Estimated by a model fitted to DFT

| Formula | Case | Theory | Migration barrier [eV] |
|---|---|---|---|
| bixbyite Y$_{2}$O$_{3}$ | interstitial B diffusion, 3+ charge state | ML-DFT (r2SCAN) | 2.04 |